Estimates from a network trained on simulations for materials that may not exist (not simulated directly):

BiScO3 (C2/c), Zr on Sc's site by ML-r²SCAN with HSE06 band edges (remark: further charges may be stable) → transition level ε(+/0) measured from the VBM 3.42 eV
C32H26O8 (Pmn21), substitutional Cl impurity at the O site by ML-r²SCAN with HSE06 band edges (remark: further charges may be stable) → transition level ε(+/0) measured from the VBM 1.43 eV
CuGa2AsS2 (I-4m2), substitutional Fe impurity at the Cu site by ML-HSE06 (remark: further charges may be stable) → transition level ε(+/0) measured from the VBM 1.00 eV
CaY2O4 (Cmcm), Br on O's site by ML-r²SCAN with HSE06 band edges (remark: further charges may be stable) → transition level ε(+/0) measured from the VBM 4.61 eV
calcium metaantimonate (P-31m), substitutional Sc impurity at the Ca site by ML-HSE06 (remark: further charges may be stable) → transition level ε(+/0) measured from the VBM 4.65 eV
ordered Ga0.5Al0.5Sb (R3m), Al self-interstitial by ML-r²SCAN+rVV10 with HSE06 band edges (remark: further charges may be stable) → transition level ε(+/0) measured from the VBM 1.05 eV
C26H37ClO6SSi (P1), antisite Cl on the Si sublattice by ML-r²SCAN+rVV10 with HSE06 band edges (remark: further charges may be stable) → transition level ε(+/0) measured from the VBM 1.21 eV
ordered Mg2Ge0.5Si0.5 (R-3m), Mg self-interstitial by ML-r²SCAN with HSE06 band edges (remark: further charges may be stable) → transition level ε(+/0) measured from the VBM 0.57 eV